However they are worded, all statements below give machine-learned estimates of the named method's results, not calculations or measurements. Some random noise has been added.

In this work, the interstitial detachment energy (cost of moving the added interstitial far from the cluster, all species neutral) for a vacancy with four C on neighbouring lattice sites in Ge (Fd-3m) after capturing an interstitial B atom at the ML-HSE06 level is 3.63 eV.
The ML-r2SCAN+rVV10 prediction for the impurity-modified work of separation of Ag(001)/HfGeO4(001) (scheelite structure) with a sheet density of 9.4e14 F atoms per cm² between film and substrate (remark: this method failed a lab check: a work of adhesion's change between two substrates) is 0.9 J/m².
The ML-HSE06 result for the neutral complex binding energy of a single Ag interstitial and As at a site normally held by Si in adjacent positions in the Si lattice is 0.3 eV.
Property: total binding energy (neutral cluster relative to all its separate neutral parts, positive if bound); system: the Mg3CV cluster in silicon; ML-HSE06 value: 4.3 eV.
Result for interstitial Ru as a nearest neighbour of an extra Ta atom between lattice sites in zinc-blende GaSb, ML-HSE06 level, binding energy (separated minus paired, all defects neutral): 1.84 eV.
We consider the Ag interstitial immediately neighbouring Ni at an interstitial site in germanium, for which the ML-HSE06 neutral complex binding energy is 0.69 eV.
The segregation energy per atom (most stable interface position minus a position inside the semiconductor) for a single Na interstitial sitting between the ZrSi2 film and the Ge(111) surface (remark: an idealized interface), according to ML-r2SCAN, is -1.1 eV.
If ML-HSE06 is used for the 1NN complex of a single Cu interstitial with Na on the Ge sublattice in quartz-type GeO2, the resulting binding energy (drop in energy from two distant neutral defects to one neutral pair) is 5.7 eV.
ML-r2SCAN predicts the interfacial segregation energy for Zr3Cu4Si2 on Si(110) with the Te-on-Si substitution at the interface (remark: an idealized interface) to be -2.58 eV.
